{"formula": "In2 Pb2 Sc5", "sg": "Cmce", "xc": "ML-r2SCAN", "shear modulus [GPa]": 34.5}
{"formula": "Ca3 Hg1 O3 S1", "sg": "R3m", "xc": "ML-r2SCAN", "shear modulus [GPa]": 32.2}
{"formula": "Pd9BeAl17", "sg": "I4mm", "xc": "ML-r2SCAN", "shear modulus [GPa]": 53}
{"formula": "Na1 O9 Sb1 W2", "sg": "P212121", "xc": "ML-r2SCAN", "shear modulus [GPa]": 47.4}
{"formula": "K2 Mo2 O7", "sg": "C2/m", "xc": "ML-r2SCAN", "shear modulus [GPa]": 11.2}
{"formula": "Y5ZrIr6", "sg": "Cmmm", "xc": "ML-r2SCAN", "shear modulus [GPa]": 42.8}
{"formula": "Co1 Cu8 Hf8", "sg": "Pm-3m", "xc": "ML-r2SCAN", "shear modulus [GPa]": 47.0}
{"formula": "Na6 Rb1 S1", "sg": "C2/c", "xc": "ML-r2SCAN", "shear modulus [GPa]": 4.00}
{"formula": "Hf3Si8Ge4Rh18", "sg": "P-42m", "xc": "ML-r2SCAN", "shear modulus [GPa]": 85}
{"formula": "HfPd2O6", "sg": "C2/m", "xc": "ML-r2SCAN", "shear modulus [GPa]": 58}
{"formula": "Au1 Hf1 Mo1 Zr1", "sg": "P4mm", "xc": "ML-PBEsol", "shear modulus [GPa]": 47.2}
{"formula": "Ni5 Sc3", "sg": "C2/m", "xc": "ML-r2SCAN", "shear modulus [GPa]": 42.2}